Estimates for ideal, clean interfaces

Formula & Functional & Remark & Work of separation [J/m²] \\
\hline
Sr$_{2}$Nb$_{2}$O$_{7}$(010)/YTaO$_{4}$(010) stack & estimated r²SCAN+rVV10 & - & 0.7 \\
HfMo$_{2}$(100)/NbIr(100) stack & estimated r²SCAN+rVV10 & - & 5.6 \\
Cmcm Nb2B3(010) on Fm-3m CoSi2(110) & estimated r²SCAN+rVV10 & - & 4.3 \\
Ta$_{3}$S$_{2}$(010)/BaS(100) stack & estimated r²SCAN+rVV10 & this method failed a lab check: work of separation & 0.4 \\
Nb$_{6}$C$_{5}$(110)/Ni$_{2}$In$_{3}$(10-10) stack & estimated r²SCAN+rVV10 & - & 3.3 \\
P213 RhSi(100) on Im-3m Mo(110) & estimated r²SCAN+rVV10 & - & 4.3 \\
NdS(100)/TiSb$_{2}$(110) stack & estimated r²SCAN+rVV10 & - & 1.3 \\
Fm-3m Ni(100) on Pnma CoB(001) & estimated r²SCAN+rVV10 & - & 4.5 \\
hexagonal BN(0001)/In$_{4}$Te$_{3}$(010) stack & estimated r²SCAN+rVV10 & - & 0.2 \\
Fm-3m Cu(110) on P6422 TaSi2(10-10) & estimated r²SCAN+rVV10 & - & 3.3 \\
Dy(0001)/MoC(10-11) stack & estimated r²SCAN+rVV10 & - & 3.5 \\
HfB$_{2}$(10-11)/bcc W(110) stack & estimated r²SCAN+rVV10 & - & 5 \\
SrSe(100)/CoSb$_{3}$(110) stack & estimated r²SCAN+rVV10 & - & 0.7 \\
Fm-3m Co(111) on P213 CoSi(100) & estimated r²SCAN+rVV10 & - & 4.1 \\
P6/mmm YB2(10-11) on P63/mmc Zr(10-10) & estimated r²SCAN+rVV10 & - & 3.2 \\
R-3m NaRhO2(0001) on P42/nmc HfO2(101) & estimated r²SCAN+rVV10 & - & 0.8 \\
P63/mmc Ru(10-11) on Fm-3m Th(100) & estimated r²SCAN+rVV10 & - & 4.2 \\
Pd$_{2}$Ge(10-10)/Au(111) stack & estimated r²SCAN+rVV10 & - & 2.4 \\
Ru(0001)/NbAu$_{2}$(11-20) stack & estimated r²SCAN+rVV10 & - & 4.4 \\
Ti$_{3}$Al(10-10)/IrGe(011) stack & estimated r²SCAN+rVV10 & - & 4 \\
SrF$_{2}$(110)/YPtSb(110) stack & estimated r²SCAN+rVV10 & - & 0.8 \\
Be(10-10)/RuGa$_{2}$(010) stack & estimated r²SCAN+rVV10 & this method failed a lab check: work of separation & 3 \\
Ba(110) coating on Si-ended V$_{3}$Si(111) & estimated r²SCAN+rVV10 & this method has passed no lab check, and failed one on pairs that react & 1.8 \\
R3m NiS(11-20) on Fdd2 Y3Ge5(001) & estimated r²SCAN+rVV10 & - & 1.7 \\
HfN(100)/YCo$_{5}$(10-10) stack & estimated r²SCAN+rVV10 & - & 3.9 \\
Fe$_{3}$O$_{4}$(100)/FeAs$_{2}$(101) stack & estimated r²SCAN+rVV10 & this method failed a lab check: work of separation & 1.8 \\
Ru$_{2}$B$_{3}$(10-10)/Nb$_{3}$Pt(110) stack & estimated r²SCAN+rVV10 & - & 5.2 \\
YbIn(111)/SrGeTeO$_{6}$(0001) stack & estimated r²SCAN+rVV10 & this method failed a lab check: work of separation & 2 \\
PdHg(101)/HfSiO$_{4}$(100) stack & estimated r²SCAN+rVV10 & this method failed a lab check: work of separation & 0.6 \\
TiSi$_{2}$(021) (Cmcm)/VTc(111) stack & estimated r²SCAN+rVV10 & - & 4.6 \\
Li$_{2}$Se(111)/tetragonal ZrO$_{2}$(100) stack & estimated r²SCAN+rVV10 & - & 1.2 \\
Ti(10-10)/Sn(100) stack & estimated r²SCAN+rVV10 & - & 3.1 \\